Estimates, from a fitted model

Columns: ML-estimated band gap [eV]; ML-estimated Debye temperature [kelvin]; ML-estimated compression modulus [GPa]; ML-estimated melting point [kelvin]; ML-estimated formation enthalpy [eV/atom]
Ga1 O12 P4 Rb1 (P2_1/c, No. 14) 6.81 400 35.4 1000 -2.46
O6 Pd1 Sr4 2.01 398 112 2000 -2.50
MnGa2PbS5 2.37 246 41.3 1200 -0.83
K9Ca6Al3P10 1.81 297 33.1 1300 -0.90
KSn3PSe6 1.63 156 21.4 820 -0.47
Li6.4N1.6CeO6 2.94 527 69 1200 -1.95
Tl2Sn0.95Fe0.05Se3 1.16 123 20.9 780 -0.40
Na5AgGe1.85Si0.15S7 (C2/c, No. 15) 2.87 251 29.6 920 -0.97